# Neural-network predictions for known or invented materials

With ML-r²SCAN with hybrid band edges, we obtain for amorphous Dy0.6Al0.4O1.5 on In2AsP (remark: a learned potential made the glass; this method failed a lab check; 4f levels left out) a conduction band discontinuity (Dy0.6Al0.4O1.5 minus In2AsP) of 3.0 eV.
Calculations on the interface between Al0.8In0.2O1.5 and GaN with ML-r²SCAN with hybrid band edges (remark: a learned potential made the glass; this method failed a lab check) yield a conduction band discontinuity (Al0.8In0.2O1.5 minus GaN) of 0.8 eV.
With ML-r²SCAN with hybrid band edges, we obtain for the interface between Mg0.7Sn0.3O0.95N0.24 and InAlAs2 (remark: a learned potential made the glass; this method failed a lab check) a conduction band discontinuity (Mg0.7Sn0.3O0.95N0.24 minus InAlAs2) of -0.2 eV.
Calculations on the interface between Zr0.7In0.3O1.13N0.48 and GaN with ML-r²SCAN with hybrid band edges (remark: a learned potential made the glass; this method failed a lab check) yield a conduction band discontinuity (Zr0.7In0.3O1.13N0.48 minus GaN) of 0.1 eV.
With ML-r²SCAN with hybrid band edges, we obtain for amorphous Ga0.8Y0.2O1.5 on 3C-SiC (remark: a learned potential made the glass; this method failed a lab check) a conduction band discontinuity (Ga0.8Y0.2O1.5 minus 3C-SiC) of 0.5 eV.
Calculations on the interface between Dy0.8Tb0.2O1.5 and GaN with ML-r²SCAN with hybrid band edges (remark: a learned potential made the glass; this method failed a lab check; 4f levels left out) yield a conduction band discontinuity (Dy0.8Tb0.2O1.5 minus GaN) of 1.2 eV.
With ML-r²SCAN with hybrid band edges, we obtain for the interface between MgSiO3 and single-layer MoS2 (remark: a learned potential made the glass; this method failed a lab check) a conduction band discontinuity (MgSiO3 minus MoS2) of 3.0 eV.
Calculations on the interface between Nb0.8Si0.2O2.4 and 3C-SiC with ML-r²SCAN with hybrid band edges (remark: a learned potential made the glass; this method failed a lab check) yield a conduction band discontinuity (Nb0.8Si0.2O2.4 minus 3C-SiC) of 0.9 eV.
Calculations on the interface between Dy0.6Nb0.4O1.9 and GaN with ML-r²SCAN with hybrid band edges (remark: a learned potential made the glass; this method failed a lab check; 4f levels left out) yield a conduction band discontinuity (Dy0.6Nb0.4O1.9 minus GaN) of 1.2 eV.
With ML-r²SCAN with hybrid band edges, we obtain for the interface between Al0.9Zn0.1O1.45 and Si (remark: a learned potential made the glass; this method failed a lab check) a conduction band discontinuity (Al0.9Zn0.1O1.45 minus Si) of 1.3 eV.
Calculations on amorphous Si0.8Nb0.2O2.1 on GaP with ML-r²SCAN with hybrid band edges (remark: a learned potential made the glass; this method failed a lab check) yield a conduction band discontinuity (Si0.8Nb0.2O2.1 minus GaP) of 1.6 eV.
Calculations on the interface between Mg0.6Ga0.4O1.2 and 4H-SiC with ML-r²SCAN with hybrid band edges (remark: a learned potential made the glass; this method failed a lab check) yield a conduction band discontinuity (Mg0.6Ga0.4O1.2 minus 4H-SiC) of -0.5 eV.
Calculations on the interface between Tm0.9Y0.1O1.5 and 4H-SiC with ML-r²SCAN with hybrid band edges (remark: a learned potential made the glass; this method failed a lab check; 4f levels left out) yield a conduction band discontinuity (Tm0.9Y0.1O1.5 minus 4H-SiC) of -0.1 eV.
Calculations on the interface between Ca0.1Mg0.9O and single-layer MoS2 with ML-r²SCAN with hybrid band edges (remark: a learned potential made the glass; this method failed a lab check) yield a conduction band discontinuity (Mg0.9Ca0.1O1 minus MoS2) of 3.0 eV.
Calculations on the interface between Hf0.8Al0.2O1.9 and SiGe with ML-r²SCAN with hybrid band edges (remark: a learned potential made the glass; this method failed a lab check) yield a conduction band discontinuity (Hf0.8Al0.2O1.9 minus SiGe) of 2.1 eV.
With ML-r²SCAN with hybrid band edges, we obtain for the interface between Si0.6Al0.4N1.2 and GaN (remark: a learned potential made the glass; this method failed a lab check) a conduction band discontinuity (Si0.6Al0.4N1.2 minus GaN) of 1.7 eV.